ML-r²SCAN predicts that tetragonal AgTiAs<sub>2</sub> (space group P4/nmm) has a spectral position of the reflectivity minimum of 439 nm.